A fitted model's guesses

- tetragonal Cu7Co4Ga(111) (space group P4/mmm, #123): ML-DFT-r2SCAN E_vac − EF 4.62 eV
- tetragonal MgVZn6(100) (space group P4/mmm, #123): ML-DFT-r2SCAN E_vac − EF 4.19 eV
- hexagonal ZrNbB4(10-12) (space group P6/mmm, #191): ML-DFT-PBEsol E_vac − EF 4.29 eV
- tetragonal ScAl2Ge(101) (space group I4/mmm, #139): ML-DFT-r2SCAN E_vac − EF 4.25 eV